amorphous 48.8Nb₂O₅·37.4HfO₂·13.8Y₂O₃ / ML-r²SCAN+rVV10 (remark: a learned potential made the glass) / E_form: -3.21 eV per atom
Fe5Ir2 (C2/m), (010) surface / ML-DFT (r2SCAN) / workfunction: 4.78 eV
3C-Ag (111)/orthorhombic YFeO₃ (110) interface / ML-r²SCAN+rVV10 with HSE06 band edges (remark: this method failed a lab check) / n-type Schottky barrier height: 1.10 eV
Pm-3m KMgF3(100) on Fm-3m SrF2(111) / ML-r²SCAN+rVV10 with HSE06 band edges / valence band offset ΔEv (positive if lower in SrF₂): 0.30 eV